{"compound": "CoMnZrGe2", "space_group": "I-4m2, tetragonal", "method": "ML-r²SCAN", "shear modulus G [GPa]": 64}